Estimates, from a fitted model

# ML-estimated thermal conductivity k [W/(cm K)]; ML-estimated Vickers hardness [HV]
CsBiTe₂: 0.0057 80
CuSnAs₂: 0.158 320
PrAgGe: 0.0190 320
RbZnBi: 0.0187 121
Sc₀.₀₂Y₀.₉₈VO₄: 0.092 697
CaH₃Cl₅: 0.0145 64
Ge₀.₄₆₉₈Si₀.₀₅₂₂Sn₀.₄₀₆Mn₀.₀₇₂Te: 0.0071 102
MgGeAs₂: 0.084 565
Tl₄PtBr₂Cl₆: 0.00342 61
CuCo₀.₁₆Sn₁.₈₄S₄: 0.0131 268
Rb₂Zn₃S₄: 0.0140 151
FeSi7: 0.094 913
MnCuSe₂: 0.068 157
NaAlS₂: 0.0318 162
ZnSnP0.2As1.8: 0.0272 482
BeAl₁.₉₈Cr₀.₀₂O₄: 0.286 1837